Machine-learning estimates, not calculations

formula & method & remark & work of interfacial separation per unit area [J m-2] \\
\hline
interface between Sc (0001) and rock salt-structured ZrC (001) & ML-r²SCAN+rVV10 & this method has passed no lab check, and failed one on pairs that react & 2.85 \\